These calculated values have been blurred a little, so none is exact.

The approximate r2SCAN meta-GGA functional places the work per unit area to separate the interface without relaxation for the interface between BiTi and a-HfO2 (remark: a learned potential made the glass) at 0.51 J/m2.
Method: approximate r2SCAN+rVV10; property: energy per unit area to separate the interface into unrelaxed slabs; structure: 1L-PdSe2/Ir(100) (remark: the sheet didn't stay whole); value: about 4.43 J/m2.
For 1L-GeSe/Ag(111), the approximate r2SCAN+rVV10 energy per unit area to separate the interface into unrelaxed slabs is about 1.2 J/m2.
The work per unit area to separate the interface without relaxation obtained with approximate r2SCAN meta-GGA for the interface between crystalline MoTaC2 and a-HfO2 (remark: a learned potential made the glass) is about 1.5 J/m2.
For 1L-WSe2/Zr(10-10) (remark: the sheet didn't stay whole), the approximate r2SCAN+rVV10 energy per unit area to separate the interface into unrelaxed slabs is 1.5 J/m2.
Entry for the interface between largely disordered LaRe and a-ZrO2, with 7 interfacial O atoms per nm² (remark: a learned potential made the glass): approximate r2SCAN meta-GGA work per unit area to separate the interface without relaxation = 3.77 J/m2.
The approximate r2SCAN+rVV10 prediction for the energy per unit area to separate the interface into unrelaxed slabs of 1L-BiOBr/VSe2 is 0.59 J/m2.
Modelling monolayer SnSe on Hf(10-10) (remark: the sheet didn't stay whole) with approximate r2SCAN+rVV10, one finds that the energy per unit area to separate the interface into unrelaxed slabs is about 4.50 J/m2.
With approximate r2SCAN meta-GGA, the work per unit area to separate the interface without relaxation for the interface between crystalline W3Pt and a-ZrO2, with 4.5 interfacial O atoms per nm² (remark: a learned potential made the glass) is about 4.00 J/m2.
Next is 1L-GaS/Co(10-10), where approximate r2SCAN+rVV10 puts the energy per unit area to separate the interface into unrelaxed slabs at 0.73 J/m2.
